{"compound": "RbB3SeO7", "space_group": "No. 14", "method": "ML-HSE", "predicted bandgap [eV]": 6.2}
{"compound": "ThNI bilayer", "method": "ML-r2SCAN+rVV10", "remark": "this method failed a lab check", "W_sep [J/m²]": 0.28}
{"compound": "MgB2S4", "space_group": "No. 14", "system": "(10-1) surface, from the bulk band edges", "method": "ML-r²SCAN", "VBM depth below vacuum [eV]": 6.3}
{"compound": "Hf2Te3", "space_group": "No. 119", "method": "ML-HSE", "formation enthalpy [eV atom⁻¹]": -0.8}
{"compound": "aluminum in gold at 400 K", "method": "ML-r²SCAN", "GB segregation free energy [eV]": -0.3}
{"compound": "BaLa3Si2Au2", "space_group": "No. 2", "method": "ML-r2SCAN+rVV10", "predicted bandgap [eV]": 0.0}
{"compound": "crystalline Ta3Al/amorphous alumina, with 2 O/nm² at the interface", "method": "ML-r²SCAN", "remark": "a learned potential made the glass; this method failed a lab check", "WF_eff [eV]": 3.9}
{"compound": "SiOSe", "space_group": "No. 24", "method": "ML-r2SCAN+rVV10", "average electron effective mass [mₑ]": 0.5}
{"compound": "monolayer ZrS3 on Ta(111)", "method": "ML-r2SCAN+rVV10", "ideal work of separation (unrelaxed) [J/m²]": 6.5}
{"compound": "crystalline AuNb/amorphous hafnium silicate", "method": "ML-r²SCAN", "remark": "a learned potential made the glass", "work of separation W_sep without relaxation [J/m²]": 1.7}
{"compound": "Ba3Al2O6", "space_group": "No. 139", "system": "Al on the Ba site (Al_Ba)", "method": "ML-DD-RSH-CAM", "remark": "further charges may be stable", "(0/-) thermodynamic transition level above the valence band edge [eV]": 4.5}
{"compound": "crystalline MoScC2/amorphous zirconia, with 4.5 O/nm² at the interface", "method": "ML-r²SCAN", "remark": "a learned potential made the glass", "work of separation W_sep without relaxation [J/m²]": 3.9}
{"compound": "MnAu4Zn7", "space_group": "P-1", "system": "(-111) surface", "method": "ML-r2SCAN+rVV10", "work function φ [eV]": 4.6}
{"compound": "BaSrRuH6", "space_group": "No. 216", "method": "ML-r²SCAN", "formation enthalpy [eV atom⁻¹]": -0.7}
{"compound": "HfZn3", "space_group": "No. 139", "system": "(100) surface", "method": "ML-r²SCAN", "work function φ [eV]": 4.1}
{"compound": "monolayer SnS on In(001)", "method": "ML-r2SCAN+rVV10 with HSE06 band edges", "remark": "this method failed a lab check", "electron Schottky barrier [eV]": 0.8}